According to ML-r²SCAN+rVV10, Y2Co2Br [P63/mmc] has a reflectance (650 nm) of 42.9 %. At the ML-r2SCAN level, Ga2ZnBa2 [C2/m, no. 12] shows a resistivity times mean free path of 30.6 ×10⁻¹⁶ Ω m². At the ML-r2SCAN level, ZrSn3TeO10 [P21/m] shows a mean phonon frequency of 361 cm-1. At the ML-r²SCAN+rVV10 level, Hf2In6ON [Fm-3m, no. 225] shows a volume of 19.8 Å³ per atom.